A fitted model's guesses for materials that may not exist

monoclinic RuBiSe (P2_1/c, No. 14), Cu at an interstitial site (Cu_i) by ML-r2SCAN with HSE06 band edges (remark: further charges may be stable) → (0/1+) defect level above the top of the valence band 0.93 eV
hexagonal RuCo4La (P-6m2, No. 187) by ML-r2SCAN meta-GGA → modulus of rigidity 39.9 GPa
rhombohedral ZnAg2Sr (R-3m, No. 166) by ML-r2SCAN meta-GGA → plasma energy 6.14 eV
orthorhombic Y13N15 (Cmmm, No. 65) by ML-HSE06 hybrid DFT → predicted electronic band gap 0.51 eV
triclinic ReBe8Zn7S16 (P1, No. 1), S monovacancy (V_S) by ML-DD-RSH-CAM (remark: further charges may be stable) → (1−/0) defect level above the top of the valence band 2.09 eV
SnNb2O6 (C2/c), Cl on O's site by ML-r2SCAN with HSE06 band edges (remark: further charges may be stable) → (0/1+) defect level above the top of the valence band 2.07 eV
monoclinic SnLi5P3 (C2/c, No. 15) by ML-r2SCAN meta-GGA → CBM effective mass 0.50 m_e
tetragonal PtCuTlZrY3 (P4/nmm, No. 129) by ML-PBEsol + SOC → electrical resistivity at 300 K 66 μΩ cm
Ba8Na4Mg14Sc3Ir3 (Pm-3m) by ML-r2SCAN+rVV10 → bulk modulus K 23.7 GPa
K0.5Ag0.5NbO3/K0.5Na0.5SbO3 on SrTiO3(001) by an ML model of a dielectric-dependent hybrid + SOC (remark: this method failed a lab check) → VBO (K0.5Ag0.5NbO3 relative to K0.5Na0.5SbO3) 1.11 eV
Al3Sc(111) in contact with tugarinovite-type MoO2(010) by ML-r2SCAN+rVV10 (remark: this method failed a lab check) → work of separation 2.55 J/m^2
monoclinic Cr4BaKS8 (Pm, No. 6) by ML-DFT (PBEsol) → electrical resistivity at 300 K 218 μΩ cm
hexagonal Rh2InAlLa2(11-21) (P-62m, No. 189) by ML-RPBE → hydrogen adsorption energy calculated with the RPBE functional -0.44 eV
NbAl3Ge4O15 (I-4m2) by ML-r2SCAN meta-GGA → modulus of rigidity 106 GPa
trigonal Cr2CaBaO8(01-12) (P-3m1, No. 164), from the bulk band edges by ML-HSE06 hybrid DFT → E_vac − E_VBM 8.42 eV
tetragonal Sn2CuHf (P4/nmm, No. 129) by ML-r2SCAN meta-GGA → ΔEf -0.18 eV atom⁻¹
SrLa5BiSe7 (P1), Se vacancy, in the growth that favours it most by ML-r2SCAN+rVV10 with HSE06 band edges (remark: further charges may be stable) → formation energy ΔEf with the Fermi level at the center of the bandgap 0.86 eV
CaF2-type NiSi2(110)/orthorhombic YF3(010) interface by ML-r2SCAN+rVV10 with HSE06 band edges (remark: this method failed a lab check) → n-type SBH 3.78 eV
rhombohedral VNb6Am2Cl18 (R-3, No. 148) by ML-r2SCAN+U (remark: without LO-TO splitting) → highest phonon wavenumber at q = 0 (without LO–TO splitting) 351 1/cm
hexagonal Au3MnDy4 (P-6, No. 174) by ML-r2SCAN meta-GGA → modulus of rigidity 24.9 GPa
orthorhombic ZrCuSr2Se5 (Cmc2_1, No. 36) by ML-r2SCAN+rVV10 → plasma energy 1.62 eV
cubic NaCl(100)/half-Heusler LiAlSi(110) heterojunction by ML-r2SCAN+rVV10 with HSE06 band edges → VBO (NaCl relative to LiAlSi) -4.82 eV
monoclinic TiSr2SiO6 (P2_1/c, No. 14) by ML-r2SCAN and r2SCAN+rVV10 → ε∞ 4.64
Ca3La5Bi10Se18 (P-6m2) by ML-r2SCAN+rVV10 → predicted electronic band gap 0.00 eV